ZrPd₄In₃ intermetallic [P4/mmm] | ML-r2SCAN | Re(ε) at 633 nm 1.1
Nb4AuAgC2 [P-6m2] | ML-r2SCAN | Re(ε) at 633 nm -1.2